Estimates for ideal, clean interfaces

Crystal  Method  Remark  Result
Ag3PSe4 (010)/ZnSe (111)A stack  estimated r2SCAN+rVV10  -  ideal work of separation (W_sep) 0.49 J/m²
WSi2 (001)/BaSiF6 (10-10) stack  estimated r2SCAN+rVV10  this method failed a lab check: work of separation  ideal work of separation (W_sep) 0.37 J/m²
Zn (0001)/HfS2 (0001) stack  estimated r2SCAN+rVV10  this method failed a lab check: work of separation  ideal work of separation (W_sep) 0.44 J/m²
Fddd TiSi2(111) on P-3m1 TiTe2(0001)  estimated r2SCAN+rVV10  -  ideal work of separation (W_sep) 0.52 J/m²
MnPS3 (001)/AlN (0001)A stack  estimated r2SCAN+rVV10  -  ideal work of separation (W_sep) 1.1 J/m²
Pd4S (001)/Nb5Ge3 (211) stack  estimated r2SCAN+rVV10  -  ideal work of separation (W_sep) 4.42 J/m²
Mo5Si3 (100)/SiO2 (001) [I-42d] stack  estimated r2SCAN+rVV10  this method failed a lab check: work of separation  ideal work of separation (W_sep) 2.26 J/m²
Tl (10-11)/PtSn (10-10) stack  estimated r2SCAN+rVV10  -  ideal work of separation (W_sep) 1.33 J/m²
Im-3m Ta(110) on Fm-3m Be2C(111)  estimated r2SCAN+rVV10  this method failed a lab check: work of separation  ideal work of separation (W_sep) 3.12 J/m²
Au (100)/Ba3P2O8 (0001) stack  estimated r2SCAN+rVV10  this method failed a lab check: work of separation  ideal work of separation (W_sep) 0.45 J/m²
K (110) bonded to CuAl2-type Ta2Si (112)  estimated r2SCAN+rVV10  this method has passed no lab check, and failed one on pairs that react  separation work 1.1 J/m²
YGe (010)/Sb2S3 (100) stack  estimated r2SCAN+rVV10  this method failed a lab check: work of separation  ideal work of separation (W_sep) 1.4 J/m²
Y(0001) on Sc2O3(110) (bixbyite structure)  estimated r2SCAN+rVV10  this method failed a lab check: a work of adhesion's change between two substrates  separation work 1.68 J/m²
TiW (110) [bcc (110)]/HfIr3 (110) stack  estimated r2SCAN+rVV10  -  ideal work of separation (W_sep) 5.95 J/m²
Ag (111)/HfRu (110) stack  estimated r2SCAN+rVV10  -  ideal work of separation (W_sep) 2.88 J/m²
P42/mmc PtS(100) on P-3m1 Ge2As2Te5(0001)  estimated r2SCAN+rVV10  -  ideal work of separation (W_sep) 1.14 J/m²
BaNb7O9 (001)/Hf5Te4 (110) stack  estimated r2SCAN+rVV10  -  ideal work of separation (W_sep) 0.92 J/m²
LaH2 (111)/MgBr2 (0001) stack  estimated r2SCAN+rVV10  this method failed a lab check: work of separation  ideal work of separation (W_sep) 0.39 J/m²
AlF3 (01-12)/BaBr2 (100) stack  estimated r2SCAN+rVV10  -  ideal work of separation (W_sep) 0.95 J/m²
Sn (110)/WSi2 (001) stack  estimated r2SCAN+rVV10  -  ideal work of separation (W_sep) 1.71 J/m²
cubic C (100)/Y2Si2O7 (110) stack  estimated r2SCAN+rVV10  -  ideal work of separation (W_sep) 1.14 J/m²
SiTe2 (0001)/TiAl3 (101) stack  estimated r2SCAN+rVV10  -  ideal work of separation (W_sep) 1.95 J/m²
P6/mmm NbB2(11-20) on C2/c Pd5B2(100)  estimated r2SCAN+rVV10  -  ideal work of separation (W_sep) 3.32 J/m²
FeNi3 (100)/HfH2 (112) stack  estimated r2SCAN+rVV10  -  ideal work of separation (W_sep) 3.5 J/m²
Fd-3m LaNi2(100) on P2/c InTaO4(110)  estimated r2SCAN+rVV10  this method failed a lab check: work of separation  ideal work of separation (W_sep) 3.01 J/m²
ZnGeAs2 (110)/ilmenite-type CaSnO3 (10-14) stack  estimated r2SCAN+rVV10  -  ideal work of separation (W_sep) 1.17 J/m²
Ag (100)/LaMg3 (111) stack  estimated r2SCAN+rVV10  -  ideal work of separation (W_sep) 1.96 J/m²
TaN (10-11) [P-6m2]/Ga (001) stack  estimated r2SCAN+rVV10  -  ideal work of separation (W_sep) 3.14 J/m²
ZrRu (111)/PdSb2 (111) stack  estimated r2SCAN+rVV10  -  ideal work of separation (W_sep) 3.82 J/m²
LaH2 (111)/Tm (10-10) stack  estimated r2SCAN+rVV10  -  ideal work of separation (W_sep) 1.67 J/m²
Cmcm BaZnOS(001) on P63mc ZnS(0001)A  estimated r2SCAN+rVV10  -  ideal work of separation (W_sep) 0.75 J/m²
TmIn3 (111)/NiTe2 (0001) stack  estimated r2SCAN+rVV10  -  ideal work of separation (W_sep) 1.22 J/m²